# Properties predicted by machine learning for materials that may not exist

When the ZrC(100)/monolayer WSSe (S side down) junction is calculated with ML-r²SCAN+rVV10, the unrelaxed work of separation is 0.5 J/m². We ran ML-r²SCAN+rVV10 on the NbS2/monolayer GaSe junction and found that its unrelaxed work of separation is 0.3 J/m². When the Ta2Se/monolayer GaS junction is calculated with ML-r²SCAN+rVV10, the unrelaxed work of separation is 0.3 J/m². When the Zn(10-10)/monolayer antimonene junction is calculated with ML-r²SCAN+rVV10, the unrelaxed work of separation is 0.4 J/m².